According to ML-r2SCAN, Al3Pt/SiO2 (remark: a learned potential made the glass) has an unrelaxed work of separation of 0.9 J/m^2. At the ML-r2SCAN level, largely disordered N3Sb on amorphous ZrO2 (remark: a learned potential made the glass) shows an unrelaxed work of separation of 1.6 J/m^2. At the ML-r2SCAN level, crystalline ScTlN2/HfO2 (remark: a learned potential made the glass) shows an unrelaxed work of separation of 2.0 J/m^2. At the ML-r2SCAN level, Ta3Ir/SiO2 (remark: a learned potential made the glass) shows an unrelaxed work of separation of 2.2 J/m^2. At the ML-r2SCAN level, crystalline Ta3Mo on amorphous ZrO2 (remark: a learned potential made the glass) shows an unrelaxed work of separation of 3.5 J/m^2. According to ML-r2SCAN, crystalline Pd3MoN4/HfSiO4 (remark: a learned potential made the glass) has an unrelaxed work of separation of 1.0 J/m^2. At the ML-r2SCAN level, Ir3Ta/HfO2, interfacial oxygen 2 nm⁻² (remark: a learned potential made the glass) shows an unrelaxed work of separation of 3.1 J/m^2. At the ML-r2SCAN level, largely disordered Sc on amorphous Al2O3 (remark: a learned potential made the glass) shows an unrelaxed work of separation of 4.8 J/m^2. According to ML-r2SCAN, Ta3Ru on amorphous HfO2 (remark: a learned potential made the glass) has an unrelaxed work of separation of 3.3 J/m^2. According to ML-r2SCAN, Os3Ru/ZrO2, interfacial oxygen 4.5 nm⁻² (remark: a learned potential made the glass) has an unrelaxed work of separation of 2.3 J/m^2. At the ML-r2SCAN level, crystalline W3ZrN4/ZrO2 (remark: a learned potential made the glass) shows an unrelaxed work of separation of 1.6 J/m^2. At the ML-r2SCAN level, FeLu/Al2O3, interfacial oxygen 4.5 nm⁻² (remark: a learned potential made the glass) shows an unrelaxed work of separation of 3.1 J/m^2. According to ML-r2SCAN, crystalline Sn on amorphous ZrO2 (remark: a learned potential made the glass) has an unrelaxed work of separation of 0.5 J/m^2. According to ML-r2SCAN, NiPd/HfO2, interfacial oxygen 4.5 nm⁻² (remark: a learned potential made the glass) has an unrelaxed work of separation of 2.3 J/m^2. According to ML-r2SCAN, Al3Pt/HfO2, interfacial oxygen 4.5 nm⁻² (remark: a learned potential made the glass) has an unrelaxed work of separation of 3.3 J/m^2. At the ML-r2SCAN level, Ti3Mo on amorphous HfO2 (remark: a learned potential made the glass) shows an unrelaxed work of separation of 3.8 J/m^2. At the ML-r2SCAN level, SnTa/Al2O3 (remark: a learned potential made the glass) shows an unrelaxed work of separation of 0.4 J/m^2. At the ML-r2SCAN level, Lu3Ba/ZrO2 (remark: a learned potential made the glass) shows an unrelaxed work of separation of 3.9 J/m^2. At the ML-r2SCAN level, Tc3Ti/HfO2, interfacial oxygen 4.5 nm⁻² (remark: a learned potential made the glass) shows an unrelaxed work of separation of 3.4 J/m^2. At the ML-r2SCAN level, Zr3Co/SiO2 (remark: a learned potential made the glass) shows an unrelaxed work of separation of 2.8 J/m^2. According to ML-r2SCAN, largely disordered ScLa/ZrO2 (remark: a learned potential made the glass) has an unrelaxed work of separation of 4.7 J/m^2. According to ML-r2SCAN, largely disordered ZrTa on amorphous Al2O3 with 7 O/nm² between them (remark: a learned potential made the glass) has an unrelaxed work of separation of 2.5 J/m^2. According to ML-r2SCAN, Pd3Ta on amorphous HfSiO4 (remark: a learned potential made the glass) has an unrelaxed work of separation of 0.8 J/m^2. According to ML-r2SCAN, crystalline Os3ZrC4 on amorphous HfSiO4 (remark: a learned potential made the glass) has an unrelaxed work of separation of 1.2 J/m^2. According to ML-r2SCAN, MoSc/SiO2 (remark: a learned potential made the glass) has an unrelaxed work of separation of 3.2 J/m^2. According to ML-r2SCAN, largely disordered Ti3Sc/Al2O3 (remark: a learned potential made the glass) has an unrelaxed work of separation of 4.7 J/m^2. According to ML-r2SCAN, Nb3Ta on amorphous Al2O3 (remark: a learned potential made the glass) has an unrelaxed work of separation of 2.9 J/m^2. According to ML-r2SCAN, crystalline Cr3Hf/HfO2, interfacial oxygen 4.5 nm⁻² (remark: a learned potential made the glass) has an unrelaxed work of separation of 3.5 J/m^2. According to ML-r2SCAN, Pb3Be on amorphous ZrO2 (remark: a learned potential made the glass) has an unrelaxed work of separation of 1.0 J/m^2. At the ML-r2SCAN level, crystalline Zn3V/HfO2, interfacial oxygen 4.5 nm⁻² (remark: a learned potential made the glass) shows an unrelaxed work of separation of 2.7 J/m^2. According to ML-r2SCAN, crystalline Re/HfO2 (remark: a learned potential made the glass) has an unrelaxed work of separation of 2.0 J/m^2. According to ML-r2SCAN, AlBe on amorphous HfO2 with 7 O/nm² between them (remark: a learned potential made the glass) has an unrelaxed work of separation of 3.6 J/m^2.